AlPSe4 [#2] / ML-r2SCAN+rVV10 / E_f -0.48 eV atom⁻¹
NiCu2Co3Ga2 [#128] / ML-r²SCAN / E_f -0.09 eV atom⁻¹